Surrogate-model predictions

crystal & symmetry & case & method & remark & result \\
\hline
alpha-quartz SiO$_{2}$ & - & Hf-S pair (Hf$_{Si}$–S$_{O}$) & ML-estimated HSE06 & - & binding energy (positive if they attract) (Fermi level at mid-gap) 0.08 eV \\
polar orthorhombic HfO$_{2}$ & Pca2$_{1}$ & Ag-Se pair (Ag$_{Hf}$–Se$_{O}$) & estimated HSE06 & - & binding energy (positive if they attract) (Ag_Hf(+1) + Se_O(+4) → Ag_Hf–Se_O(+5)) 3.59 eV \\
h-BN & P63/mmc & Zn on B's site next to a vacancy of B & ML-predicted HSE06 & shallow levels aren't counted & transition level above valence band (+1/0) 0.57 eV \\
SiC & P63mc & Ru migration by the vacancy mechanism, 4H, on C's site, paired with a vacancy of C, charge -1 & ML-predicted r2SCAN & - & migration barrier 3.91 eV \\
theta-Al$_{2}$O$_{3}$ & C2/m & Se-O pair (Se$_{O}$–O$_{i}$) & ML-estimated HSE06 & - & binding energy (positive if they attract) (Fermi level at the conduction band's bottom) 0.45 eV \\
diamond cubic Si & Fd$\bar{3}$m & Cl-Na pair (Cl$_{i}$–Na$_{i}$) & ML-estimated HSE06 & - & binding energy (positive if they attract) (between neutral defects) 0.6 eV \\